# ML estimates for real and hypothetical materials (not first-principles results)

formula  symmetry  case  functional  remark  result
Zr8Ru2N5 (zirconium ruthenium nitride)  P4/nmm, No. 129  -  ML-r²SCAN  -  estimated energy gap 0.0 eV
CdCu2SSe3Sn  Cm, No. 8  interstitial hydrogen atom  ML-HSE06  further charges may be stable  ε(1+/0) − Ev 0.7 eV
GaP0.6875Sb0.3125/Zn0.625Cd0.375S0.5625Se0.4375 on GaAs(001)  -  -  ML-HSE06 + spin-orbit coupling  this method failed a lab check  Ec(Zn0.625Cd0.375S0.5625Se0.4375) - Ec(GaP0.6875Sb0.3125) -0.5 eV
Ag-W compound Ag3W  Immm, No. 71  -  ML-r²SCAN  -  average linear thermal expansion coefficient at room temperature 15 ppm/K
TiO5 (titanium oxide)  I4/mmm, No. 139  (001)-oriented surface  ML-r2SCAN+D4  -  ionization potential 6.9 eV
InLuSe (indium lutetium selenide)  I4_1md, No. 109  (100)-oriented surface  ML-r²SCAN  -  surface energy γ 0.5 J/m2
PbF2(110) (fluorite structure) with a Ga(010) overlayer  -  -  ML-r2SCAN+rVV10  this method failed a lab check  ideal work of separation 0.5 J/m2
1L α-In2Se3 (tetrahedral In down)/As(0001) interface  -  -  ML-r2SCAN+rVV10 with HSE06 band edges  this method failed a lab check  n-type barrier height 0.6 eV
amorphous Si60Mg40 oxynitride with 33% N  -  -  ML-r²SCAN  a learned potential made the glass  estimated band gap including tail states 3.3 eV
W-Cr-Cu compound WCrCu  Amm2, No. 38  -  ML-r²SCAN  -  estimated energy gap 0.0 eV
Ni3Ge/CdZnTe2(001) contact  -  -  ML-r2SCAN with HSE06 band edges  this method failed a lab check  n-type barrier height 0.8 eV
Al4AsSb3  P-43m, No. 215  aluminum diffusing interstitially, ion charge: 3, path: the easiest  ML-r2SCAN+rVV10 on a learned potential's paths  -  migration barrier 0.8 eV
HoPd2Ge2 (holmium palladium germanide)  I4/mmm, No. 139  (001)-oriented surface  ML-RPBE  -  RPBE adsorption energy of OH -1.4 eV
BGaNa2Se4  I-4, No. 82  zinc-for-sodium substitution  ML-r2SCAN with HSE06 band edges  further charges may be stable  acceptor ionization energy (0/1-) 2.3 eV
PrB6(111) [Pm-3m]/AgInS2(101) [I-42d] interface  -  -  ML-r2SCAN+rVV10 with HSE06 band edges  this method failed a lab check; 4f levels left out  n-type barrier height 0.1 eV
Si-Ba-Al-B-O-N glass (cation ratio Si:Ba:Al:B = 84:6:5:5, N/(N+O) = 0.11)  -  -  ML-r2SCAN+rVV10  a learned potential made the glass  formation energy -2.7 eV/atom